- BiMn2Sc6 (Immm): ML-r²SCAN reflectance (450 nm) 46.9 %
- NiLaSiN (P4/nmm): ML-r²SCAN reflectance (450 nm) 33.2 %
- MoInZn6Y2 (R-3m): ML-r²SCAN reflectance (450 nm) 50.2 %
- Mn5W8Ti2 (P42/mnm): ML-r²SCAN reflectance (450 nm) 56.6 %
- GaBi2Rh4V (P4/mmm): ML-r²SCAN reflectance (450 nm) 57.5 %
- InMg3Sr (P21/m): ML-r²SCAN reflectance (450 nm) 69.0 %
- AlIn2Mg6 (P-62m): ML-r²SCAN reflectance (450 nm) 81.3 %
- LiCrIn (I4mm): ML-r²SCAN reflectance (450 nm) 52.4 %
- Au4BiCa3 (Im-3m): ML-r²SCAN reflectance (450 nm) 50.2 %
- Ti6Sc2Sn (C2/m): ML-r²SCAN reflectance (450 nm) 51.8 %
- La4SbBBi2 (P2/m): ML-r2SCAN+rVV10 reflectance (450 nm) 38.6 %
- Ag3NiLa4 (Pmm2): ML-r²SCAN reflectance (450 nm) 47.6 %